Surrogate-model predictions

ML-estimated r2SCAN+rVV10 gives trigonal GeO2(10-10) covered by PtGe(001) (remark: this method failed a lab check: work of separation) an ideal work of separation of 2.1 J/m2.
ML-estimated r2SCAN+rVV10 gives Y2Si2O7(110) covered by PtSb(10-11) (remark: this method failed a lab check: work of separation) an ideal work of separation of 0.8 J/m2.
ML-estimated r2SCAN+rVV10 predicts that Pm-3m TbMg(111) on P63/mmc Co(0001) has an ideal work of separation of 3 J/m2.
ML-estimated r2SCAN+rVV10 predicts that Zn(0001) covered by Co2FeAl(110) has an ideal work of separation of 2.5 J/m2.
ML-estimated r2SCAN+rVV10 predicts that Be(0001)/TaN(10−11) (ε-TaN type) (remark: this method has passed no lab check, and failed one on pairs that react) has an ideal work of separation of 3.1 J/m2.
ML-estimated r2SCAN+rVV10 predicts that Pm-3m PdCu3(111) on Pm-3m Na3OCl(110) (remark: this method failed a lab check: work of separation) has an ideal work of separation of 0.7 J/m2.
ML-estimated r2SCAN+rVV10 predicts that TaVO5(101) covered by Al(100) (remark: this method failed a lab check: work of separation) has an ideal work of separation of 1.1 J/m2.
ML-estimated r2SCAN+rVV10 predicts that hexagonal YSi2(10-11) covered by TiSi2(111) (Fddd) has an ideal work of separation of 1.6 J/m2.
ML-estimated r2SCAN+rVV10 gives Ti(0001)/rock salt-structured HfN(001) (remark: this method has passed no lab check, and failed one on pairs that react) an ideal work of separation of 3.6 J/m2.
ML-estimated r2SCAN+rVV10 predicts that KZnF3(110) covered by Bi2Ru2O7(110) (remark: this method failed a lab check: work of separation) has an ideal work of separation of 1.2 J/m2.
ML-estimated r2SCAN+rVV10 gives Sn(100)/N-terminated antiperovskite-structured Ti3AlN(111) (remark: this method has passed no lab check, and failed one on pairs that react) an ideal work of separation of 1.5 J/m2.
ML-estimated r2SCAN+rVV10 predicts that OsP2(101) covered by Ir3Ge7(100) (remark: this method failed a lab check: work of separation) has an ideal work of separation of 2.6 J/m2.
ML-estimated r2SCAN+rVV10 predicts that ZrIr3(111) covered by tetragonal MoO2(101) has an ideal work of separation of 3.2 J/m2.
ML-estimated r2SCAN+rVV10 predicts that C2/m Ni3Sn4(100) on Immm Ti3B4(001) has an ideal work of separation of 3.7 J/m2.
ML-estimated r2SCAN+rVV10 gives Th(100) covered by MnPt(001) an ideal work of separation of 3.5 J/m2.
ML-estimated r2SCAN+rVV10 gives cubic TaN(100) covered by Ta2C(0001) an ideal work of separation of 3.8 J/m2.
ML-estimated r2SCAN+rVV10 predicts that YbHg(100) covered by PtSn2(110) has an ideal work of separation of 2.2 J/m2.
ML-estimated r2SCAN+rVV10 predicts that BaAg2(011) covered by TaB2(10-11) has an ideal work of separation of 1.5 J/m2.
ML-estimated r2SCAN+rVV10 predicts that CdF2(110) covered by NbTe4(110) (remark: this method failed a lab check: work of separation) has an ideal work of separation of 0.4 J/m2.
ML-estimated r2SCAN+rVV10 predicts that TiAl(101)/Ti-terminated aluminium diboride-structured TiB2(0001) (remark: this method has passed no lab check, and failed one on pairs that react) has an ideal work of separation of 4.2 J/m2.
ML-estimated r2SCAN+rVV10 gives In(101) on Nb2O5(111) (B-type pentoxide structure) (remark: this method failed a lab check: a work of adhesion's change between two substrates) an ideal work of separation of 0.5 J/m2.
ML-estimated r2SCAN+rVV10 gives Sr3BiN(110) covered by SrO(100) an ideal work of separation of 0.6 J/m2.
ML-estimated r2SCAN+rVV10 predicts that P4/mmm TiAlN2(001) [rock salt (100)] on P63/mmc TiSe(10-10) has an ideal work of separation of 1 J/m2.
ML-estimated r2SCAN+rVV10 gives Ag2BaSnSe4(001) covered by RuAl(110) (remark: this method failed a lab check: work of separation) an ideal work of separation of 1.6 J/m2.